About these data: all values are estimated by a machine-learned model of the named method and are neither calculated nor measured. Some random noise has been added.

The entry for Ge substituting for B next to the Se_As substitutional defect in BAs records the ML-predicted HSE06 neutral-state binding energy as about 0.4 eV.
Using ML-predicted HSE06, we find that the pair binding energy for vanadium on the Ce sublattice in the first coordination shell of the Fe_i defect in fluorite CeO2 (remark: all defects neutral) is 3.4 eV.
Next is a defect pair in rhombohedral LaAlO3 with an extra Ag atom between lattice sites next to a vacancy on the O sublattice, where ML-predicted HSE06 puts the pair dissociation energy (energy needed to split the neutral pair into isolated neutral defects) at about 3.9 eV.
Based on ML-predicted HSE06, the neutral-pair binding energy for a single Ca atom replacing Be adjacent to S occupying one O site in BeO (P63mc) is estimated at 0.0 eV.
Q: What is the ML-predicted HSE06 complex binding energy (sum of the two neutral formation energies minus that of the neutral pair) for an extra B atom between lattice sites trapped at the V_Ga defect in GaSb? A: 3.4 eV.
The ML-predicted HSE06 result for the binding energy (cost of moving the two defects far apart, all species neutral) of a complex of the Si-on-P substitution and the Au_In substitutional defect at nearest-neighbour separation in InP (F-43m) is 0.6 eV.
As for the nearest-neighbour pair of S at a site normally held by C and the Ag-on-Si substitution in 4H-SiC, the binding energy (energy released when two neutral defects form a neutral pair) with ML-predicted HSE06 comes out at 3.9 eV.
The ML-predicted HSE06 defect-defect binding energy for the W_i defect and Si substituting for As on neighbouring sites in BAs (F-43m) (remark: all defects neutral) is 2.08 eV.
Here the pair binding energy (neutral charge states, negative if unbound) for the first-neighbour pair formed by Ta occupying one B site and a vacancy on the B sublattice in BN (P63/mmc) is given by ML-predicted HSE06 as 7.19 eV.
For a single Bi atom replacing O directly beside S on the O sublattice in ZrO2, the ML-predicted HSE06 pair stabilization energy (energy saved by combining two neutral defects into a neutral complex) is 0.3 eV.
